Surrogate-model predictions for possibly hypothetical materials (not simulated directly).

With ML-r2SCAN, we obtain for ScGaSi2O7 (P21/c, no. 14) (300 K) an isotope-pure lattice thermal conductivity (LTC) of 8 W m-1 K-1. With ML-r2SCAN, we obtain for SiPF (P21/c, no. 14) an average LTC at 300 K excluding isotope scattering, from r2SCAN Boltzmann transport calculations of 5 W m-1 K-1. With ML-r2SCAN+rVV10, we obtain for Ga2Te3 (P1, no. 1) (temperature: 300) an average LTC at 300 K excluding isotope scattering, from r2SCAN Boltzmann transport calculations of 3.2 W m-1 K-1. With ML-r2SCAN+rVV10, we obtain for Ba2ScInSe5 (Cmc21, no. 36) (300 K) an isotope-pure lattice thermal conductivity (LTC) of 1.7 W m-1 K-1. With ML-r2SCAN, we obtain for Bi2In4O9 (P-3c1, no. 165) (temperature: 300) an average LTC at 300 K excluding isotope scattering, from r2SCAN Boltzmann transport calculations of 4 W m-1 K-1. With ML-r2SCAN+rVV10, we obtain for MgIn2SnP4 (Pmn21, no. 31) (temperature: 300) an average LTC at 300 K excluding isotope scattering, from r2SCAN Boltzmann transport calculations of 24 W m-1 K-1. With ML-r2SCAN+U, we obtain for NiAs2O6 (P-31m) (at 300 K) an isotope-pure lattice thermal conductivity (LTC) of 23 W m-1 K-1. Calculations on Sr2ZnBiN (P21/m, no. 11) (300 K) with ML-r2SCAN+rVV10 yield an isotope-pure lattice thermal conductivity (LTC) of 2.7 W m-1 K-1. Calculations on Ag2CdSiTe3S (P21, no. 4) (temperature: 300) with ML-r2SCAN+rVV10 yield an average LTC at 300 K excluding isotope scattering, from r2SCAN Boltzmann transport calculations of 0.5 W m-1 K-1. With ML-r2SCAN, we obtain for K2LaAlSeN4O9 (Pc, no. 7) (300 K) an isotope-pure lattice thermal conductivity (LTC) of 0.9 W m-1 K-1. Calculations on CaMg2Ga2P4 (Cm, no. 8) (300 K) with ML-r2SCAN yield an isotope-pure lattice thermal conductivity (LTC) of 3.1 W m-1 K-1. Calculations on LaPO4 (P21/c) with ML-r2SCAN yield an average LTC at 300 K excluding isotope scattering, from r2SCAN Boltzmann transport calculations of 3 W m-1 K-1.